Surrogate-model predictions

{"formula": "3C-SiC", "sg": "F-43m", "case": "Sn_C-F_i pair", "xc": "ML-predicted HSE06", "stabilization energy of the pair in Sn_C(0) + F_i(-1) → Sn_C–F_i(-1) [eV]": 0.53}
{"formula": "monoclinic HfO2", "case": "B_Hf-C_O complex", "xc": "ML-HSE06", "energy lowering upon pairing, B_Hf(-1) + C_O(+6) → B_Hf–C_O(+5) [eV]": 4.26}